Surrogate-model predictions

According to ML-estimated HSE06, a complex of a H atom at an interstitial site and an extra, interstitial Mn atom in α-Ge (remark: shallow levels aren't counted) has a ε(+1/0) above the valence band maximum of 0.28 eV. According to ML-HSE06, Cu on Hf's site next to interstitial Fe in monoclinic HfO2 (remark: shallow levels aren't counted) has a +1/0 level, VBM-referenced of 2.02 eV. At the surrogate HSE06 level, an extra, interstitial O atom beside P substituting for O in α-Al2O3 in R-3c (remark: shallow levels aren't counted) shows a transition level above valence band (0/-1) of 3.82 eV. At the ML-HSE06 level, a complex of substitutional Al on the Mg site and the C-on-Mg substitution at nearest-neighbour separation in MgO in Fm-3m shows a binding energy (positive if they attract) (Al_Mg(+1) + C_Mg(-1) → Al_Mg–C_Mg(0)) of 0.94 eV. At the ML-predicted hybrid DFT (HSE06) level, the complex formed by a vanadium substitutional on Si and a P substitutional on Si in beta-SiC (remark: shallow levels aren't counted) shows a (1+/2+) defect level above the top of the valence band of 0.54 eV. At the ML-predicted HSE06 level, N on O's site next to Si on O's site in monoclinic ZrO2 shows a binding energy (positive if they attract) (between neutral defects) of 2.96 eV. At the ML-predicted HSE06 level, the Mo_In-Si_Ga complex in In0.5Ga0.5As, with In and Ga in alternate (001) planes (the real alloy is mostly random) shows a binding energy (positive if they attract) (Mo_In(0) + Si_Ga(+1) → Mo_In–Si_Ga(+1)) of -0.04 eV. At the ML-predicted HSE06 level, N substituting for S and Ge at a site normally held by Mo side by side in 2H-MoS2 in P63/mmc shows a complex binding energy with E_F at mid-gap of -0.22 eV. According to ML-estimated HSE06, the nearest-neighbour configuration of a single Fe atom replacing Hf and a single Cl atom replacing O in hafnon (HfSiO4) has a stabilization energy of the pair in Cl_O(-1) + Fe_Hf(-2) → Cl_O–Fe_Hf(-3) of 0.35 eV. At the ML-estimated HSE06 level, a complex of one Fe atom in an interstitial position and Pd substituting for Si at nearest-neighbour separation in silicon (remark: shallow levels aren't counted) shows a thermodynamic 0/-1 level above the valence band of 0.95 eV. According to estimated HSE06, the nearest-neighbour pair of one Si atom in place of a host B atom and the Ta_B substitutional defect in h-BN in P63/mmc has a binding energy with the Fermi level at the valence band's top of -1.45 eV. At the ML-predicted HSE06 level, Y in place of one Ge atom paired with a Li atom at an interstitial site in quartz-type GeO2 (remark: shallow levels aren't counted) shows a +2/+1 thermodynamic level below the CBM of 4.81 eV. At the ML-estimated HSE06 level, Cu on Ga's site next to Sn on Ga's site in wurtzite GaN in P63mc shows a pair binding energy (Cu_Ga(-2) + Sn_Ga(+1) → Cu_Ga–Sn_Ga(-1)) of 0.92 eV. At the estimated HSE06 level, N on O's site next to interstitial Co in fluorite CeO2 shows an energy gain upon N_O(+5) + Co_i(+3) → N_O–Co_i(+8) of -1.39 eV. According to surrogate hybrid DFT (HSE06), interstitial Li next to interstitial vanadium (V, which isn't a vacancy) in C in Fd-3m has an E_b (Li(i)⁺ + vanadium(i)²⁺ ⇌ (Li(i)-vanadium(i))³⁺, positive = bound) of -1 eV. According to ML-predicted r2SCAN, Re migration by the interstitial mechanism in SnO in P4/nmm (tetragonal, charge 0) has an energy barrier for diffusion (excluding formation) of 1.14 eV. According to ML-estimated HSE06, a nearest-neighbor pair of interstitial O and an extra, interstitial Mn atom in GaSb-I has a binding energy (positive if they attract) (between neutral defects) of 0.33 eV. At the estimated HSE06 level, Na hopping via vacancies in In2O3 in Ia-3 (bixbyite, on In's site, paired with a vacancy of In, charge -5) shows a migration barrier of 1.92 eV. According to estimated HSE06, a vacancy on the Si site beside Re replacing a Si atom in alpha-quartz SiO2 in P3221 has a binding energy at E_F = the conduction band's bottom of 0.2 eV. At the surrogate HSE06 level, the P monovacancy immediately neighbouring the Cl-on-P substitution in zinc-blende InP shows a Fermi-level-dependent binding energy at the valence band's top of -0.82 eV. At the ML-estimated HSE06 level, Mg on Al's site next to P on Al's site in wurtzite AlN in P63mc (remark: shallow levels aren't counted) shows a +1/-1 ionization level above the VBM of 4.4 eV. At the ML-predicted HSE06 level, a complex of calcium substituting for lanthanum and nitrogen substituting for oxygen in hexagonal La2O3 in P-3m1 shows a complex binding energy, Ca_La(-1) + N_O(+5) → Ca_La–N_O(+4) of 1.47 eV. According to ML-estimated HSE06, Ge on Ga's site next to interstitial Ga in β-Ga2O3 (remark: shallow levels aren't counted) has a +4/+2 ionization level above the VBM of 3.11 eV. According to ML-HSE06, As on Be's site next to Cu on Be's site in wurtzite BeO has a binding energy with pair and constituents neutral of 3.19 eV.